These calculated values have been blurred a little, so none is exact.

With approximate r²SCAN, the E_bind for Zn(Al)^{-1} + V(Al)^{+1} -> (Zn(Al)-V(Al))^{0} (> 0 is attractive) for a nearest-neighbor V(Al)–Zn(Al) pair in alpha-aluminum(III) oxide (R-3c) (remark: Zn_Al–v_Al(0) can rearrange into a lower defect; Zn_Al–v_Al can rearrange into a lower defect; the host may rearrange around v_Al(+1); v_Al can rearrange into a lower defect) is 0.55 eV.
For interfacial O_i in Si0.5Ge0.5/Si(111) (impurity sheet density 1.95×10¹⁴ cm⁻²) (remark: the alloy is an ordered stand-in), the change in ΔEv and ΔEc (Si0.5Ge0.5 − Si) at the approximate r²SCAN level of theory is -0.02 eV.
In the case of the SrHf0.5Sn0.5O3/PbZrO3 heterojunction, coherently strained to (001)-oriented SrHf0.5Sn0.5O3, the valence band lineup (SrHf0.5Sn0.5O3 measured from PbZrO3) from approximate dielectric-dependent hybrid+SOC is about -1.55 eV.
This section concerns N on O's site next to Sc on Hf's site in HfO2 (Pca21), whose metastable (-1/-2) level's depth below the conduction band minimum in approximate HSE06 is 3.59 eV.
Estimated segregation energy per point defect for a Σ5(310) grain boundary in Mo with C in hole 1 and C in hole 2, in a 2-fold cell (approximate r2SCAN (VASP, on a learned potential's structure, cutoff ev: 450, mesh ang: 32, semicore: True)): -2.11 eV.
The change in the band discontinuities ΔEv and ΔEc (In0.25Ga0.75As minus GaAs) for the In0.25Ga0.75As/GaAs(001) heterostructure with an interfacial As atom replaced by N (impurity sheet density 0.78×10¹⁴ cm⁻²), according to approximate r²SCAN, is about 0.01 eV.
Method: approximate r²SCAN; property: ΔG_seg at grain boundaries; structure: ruthenium containing dissolved iron at 800 kelvin; value: about -0.60 eV.
For the BaTiO3/PbTiO3 heterojunction, coherently strained to (001)-oriented SrTiO3 (remark: this method failed a lab check: barrier for electrons), approximate dielectric-dependent hybrid+SOC gives the conduction band lineup (PbTiO3 measured from BaTiO3) as -0.01 eV.
The valence band lineup (Al0.375Ga0.625N measured from Al0.125Ga0.875N) obtained with approximate HSE06+SOC for Al0.375Ga0.625N/Al0.125Ga0.875N on GaN(0001) (remark: this method failed a lab check: barrier for holes) is about -0.12 eV.
At the approximate r2SCAN with HSE06 band edges level, the Schottky barrier height for holes for O-terminated diamond(001) covered by RhSi (remark: this method failed its lab check) is 2.5 eV.
For Sb_Si at the a-Ti0.50Si0.50/Si contact (plane 5, site 8, 4 Si neighbours, wide sample 1), the change in electron barrier height (ΔΦB,n) expected from approximate r2SCAN (Ansatz, on VASP's structure, k points: 3, spin orbit: False) is -0.37 eV.
Note on B for Si in the film (site 5, with 5 Ti and 3 Si as neighbours) at a contact of amorphous Ti0.50Si0.50 on Si, sample 1: change in electron barrier height (ΔΦB,n) with approximate HSE06+SOC is about 0.04 eV.
Method: approximate HSE06; property: E_bind for neutral pair from neutral constituents (> 0 is attractive); structure: a nearest-neighbor V(O)–Mg(Al) pair in alpha-aluminum(III) oxide; value: 3.9 eV.
